| crystal | symmetry | case | functional | remark | result |
|---|---|---|---|---|---|
| Li10La13Zn8PN2 | P31m | - | ML-r²SCAN | - | estimated band gap 0.00 eV |
| amorphous Ge29Se40S31 | - | - | ML-r²SCAN | a learned potential made the glass | static dielectric constant 6.67 |
| rhombohedral Hf4Zr2CO | R-3, rhombohedral | - | ML-r²SCAN | - | intrinsic resistivity at 300 K 66 μΩ·cm |
| tetragonal Pd12Sb3Au | P4/mmm, tetragonal | - | ML-r²SCAN | - | heat of formation -0.32 eV/atom |
| Cs5NaIn2Bi2Si2 | C2/m | (31-2) surface | ML-r2SCAN+rVV10 | - | γ_surf 0.29 J/m2 |
| monoclinic Ca4O(AsO4)2 | P2_1/c, monoclinic | vacancy on the Ca sublattice | ML-HSE | further charges may be stable | (0/−1) charge transition level above the VBM 1.24 eV |
| Sr2AcAlO5 | I4/mcm | (114) surface | ML-r²SCAN | - | ionisation energy 4.06 eV |
| monoclinic Ac3Zr3Fe4Ge7 | Cm, monoclinic | - | ML-r²SCAN | - | compression modulus 89 GPa |
| MgB7(010) grown on Lu2SiO5(10-1) | - | - | ML-r2SCAN+rVV10 with HSE06 band edges | - | VBM of MgB7 relative to Lu2SiO5 3.67 eV |
| tetragonal Y2MnRhC | P4/mmm, tetragonal | - | ML-r²SCAN | - | plasma energy 3.12 eV |
| LaTe(100) on top of MgAl2O4(110) | - | - | ML-r2SCAN+rVV10 with HSE06 band edges | this method failed a lab check | n-type Schottky barrier 2.26 eV |
| a-SiO2 covered by CoTa | - | - | ML-r²SCAN | a learned potential made the glass; this method failed a lab check | eWF 4.02 eV |
| Al3Sc(111) on ZrO2(001) (baddeleyite structure) | - | - | ML-r2SCAN+rVV10 with HSE06 band edges | - | n-type Schottky barrier 0.93 eV |
| amorphous Se-Sn-Te-As (13 at.% Sn, 9 at.% Te and 8 at.% As, balance Se) | - | - | ML-r2SCAN+rVV10 | a learned potential made the glass | formation energy per atom (E_form) -0.07 eV/atom |
| Ba2Mg3F10 | C2/m | Li on Mg's site | ML-HSE | further charges may be stable | (0/−1) charge transition level above the VBM 1.29 eV |
| amorphous Ge15Ga6Se48Te31 | - | - | ML-r2SCAN+rVV10 | a learned potential made the glass | mass per unit volume 4.80 g/cm^3 |